Surrogate-model predictions.

1. cubic MgS(100) with a hexagonal CuScO2(11-20) overlayer: ML-r²SCAN+rVV10 with HSE06 band edges valence band offset ΔEv (positive if lower in MgS) 0.0 eV
2. cubic BaSe(100) with a tetragonal KAlF4(001) overlayer: ML-r²SCAN+rVV10 with HSE06 band edges valence band offset ΔEv (positive if lower in BaSe) -4.1 eV
3. cubic SrZrO3(100) with a tetragonal HfSiO4(110) overlayer, fit 2: ML-r²SCAN+rVV10 with HSE06 band edges valence band offset ΔEv (positive if lower in SrZrO3) -1.5 eV
4. rhombohedral GeSb2Te4(0001) with a cubic NaCl(110) overlayer: ML-r²SCAN+rVV10 with HSE06 band edges valence band offset ΔEv (positive if lower in GeSb2Te4) -3.0 eV
5. cubic LaAlO3(110) with a cubic LiAlGe(110) overlayer: ML-r²SCAN+rVV10 with HSE06 band edges valence band offset ΔEv (positive if lower in LaAlO3) 4.4 eV
6. hexagonal BN(0001) with a tetragonal Sr2ZnN2(001) overlayer: ML-r²SCAN+rVV10 with HSE06 band edges valence band offset ΔEv (positive if lower in BN) 4.2 eV
7. orthorhombic CaSO4(100) with a cubic CeO2(111) overlayer: ML-r²SCAN+rVV10 with HSE06 band edges valence band offset ΔEv (positive if lower in CaSO4) 0.8 eV
8. SiO2(100) [I-42d] with a tetragonal PbBrF(001) overlayer: ML-r²SCAN+rVV10 with HSE06 band edges valence band offset ΔEv (positive if lower in SiO2) 2.2 eV
9. Pnnm FeSe2(101) on Fd-3m Si(100): ML-r²SCAN+rVV10 with HSE06 band edges valence band offset ΔEv (positive if lower in Si) -0.3 eV
10. orthorhombic Sb2S3(100) with an orthorhombic SrBi2Ta2O9(110) overlayer: ML-r²SCAN+rVV10 with HSE06 band edges valence band offset ΔEv (positive if lower in Sb2S3) -1.7 eV
11. cubic MgO(100) with a rhombohedral Bi2Te2Se(0001) overlayer: ML-r²SCAN+rVV10 with HSE06 band edges valence band offset ΔEv (positive if lower in MgO) 1.2 eV
12. hexagonal InN(0001)A with a trigonal CaI2(0001) overlayer: ML-r²SCAN+rVV10 with HSE06 band edges valence band offset ΔEv (positive if lower in InN) -0.6 eV
13. rhombohedral LaAlO3(10-14) with a tetragonal CdZnTe2(100) [zincblende (110)] overlayer: ML-r²SCAN+rVV10 with HSE06 band edges valence band offset ΔEv (positive if lower in LaAlO3) 2.9 eV
14. tetragonal AgGaTe2(101) with a rhombohedral AlF3(10-11) overlayer: ML-r²SCAN+rVV10 with HSE06 band edges valence band offset ΔEv (positive if lower in AgGaTe2) -6.9 eV
15. Pa-3 PtAs2(100) on Fd-3m La2Hf2O7(110): ML-r²SCAN+rVV10 with HSE06 band edges valence band offset ΔEv (positive if lower in La2Hf2O7) 2.6 eV
16. orthorhombic YAlO3(100) with a cubic BaO(100) overlayer, fit 2: ML-r²SCAN+rVV10 with HSE06 band edges valence band offset ΔEv (positive if lower in YAlO3) 2.1 eV
17. cubic FeSi(100) with a triclinic Nb2Se9(001) overlayer, fit 3: ML-r²SCAN+rVV10 with HSE06 band edges valence band offset ΔEv (positive if lower in FeSi) 0.1 eV
18. I-42d AgGaTe2(110) on I41/amd HfSiO4(101): ML-r²SCAN+rVV10 with HSE06 band edges valence band offset ΔEv (positive if lower in HfSiO4) 2.9 eV
19. monoclinic ZnSiO3(110) with a cubic BP(100) overlayer, fit 2: ML-r²SCAN+rVV10 with HSE06 band edges valence band offset ΔEv (positive if lower in ZnSiO3) 3.2 eV
20. cubic BaO(100) with a monoclinic Ca3WO6(010) overlayer, fit 2: ML-r²SCAN+rVV10 with HSE06 band edges valence band offset ΔEv (positive if lower in BaO) -1.8 eV
21. cubic PbSe(110) with a cubic CaS(100) overlayer: ML-r²SCAN+rVV10 with HSE06 band edges valence band offset ΔEv (positive if lower in PbSe) -1.3 eV
22. tetragonal ZnAl2Se4(100) with a hexagonal WS2(0001) overlayer: ML-r²SCAN+rVV10 with HSE06 band edges valence band offset ΔEv (positive if lower in ZnAl2Se4) 2.0 eV
23. cubic K2Pt(111) with a rhombohedral Al2O3(0001) overlayer: ML-r²SCAN+rVV10 with HSE06 band edges valence band offset ΔEv (positive if lower in K2Pt) -2.2 eV
24. orthorhombic TlAgTe(001) with a cubic AlSb(110) overlayer, fit 2: ML-r²SCAN+rVV10 with HSE06 band edges valence band offset ΔEv (positive if lower in TlAgTe) 0.1 eV